Estimates for ideal, clean interfaces

Formula & Theory & Remark & W$_{sep}$ [J m⁻²] \\
\hline
orthorhombic Cr$_{3}$C$_{2}$ (100) with a cubic ScSe (100) overlayer & ML-estimated r2SCAN+rVV10 & - & 2.35 \\
tetragonal TeO$_{2}$ (100) with a cubic PtAl (100) overlayer & ML-estimated r2SCAN+rVV10 & this method failed a lab check: work of separation & 1.34 \\